Estimates for ideal, clean interfaces

{"compound": "orthorhombic Ir2Si (001) on a cubic ZrMo2 (110) substrate", "method": "surrogate r2SCAN+rVV10", "ideal work of separation [J/m2]": 5.26}
{"compound": "cubic VH2 (110) on a tetragonal Zr3Te (110) substrate", "method": "surrogate r2SCAN+rVV10", "ideal work of separation [J/m2]": 3.8}
{"compound": "tetragonal HfO2 (101) on a monoclinic LaVO4 (010) substrate", "method": "surrogate r2SCAN+rVV10", "ideal work of separation [J/m2]": 1.13}
{"compound": "orthorhombic LaInO3 (001) on a rhombohedral Ba2BiSbO6 (10-14) substrate", "method": "surrogate r2SCAN+rVV10", "ideal work of separation [J/m2]": 1.82}
{"compound": "trigonal Ti6O (0001) on an orthorhombic InOF (100) substrate", "method": "surrogate r2SCAN+rVV10", "remark": "this method failed a lab check: work of separation", "ideal work of separation [J/m2]": 4.29}
{"compound": "P4/mmm BaNb4O6(001) on I-43d Cu15Si4(100)", "method": "surrogate r2SCAN+rVV10", "ideal work of separation [J/m2]": 1.37}
{"compound": "F-43m CdS(100) on Fd-3m ZnAl2O4(100)", "method": "surrogate r2SCAN+rVV10", "ideal work of separation [J/m2]": 2.11}
{"compound": "cubic Au (110) on a cubic PtP2 (110) substrate", "method": "surrogate r2SCAN+rVV10", "remark": "this method failed a lab check: work of separation", "ideal work of separation [J/m2]": 2.57}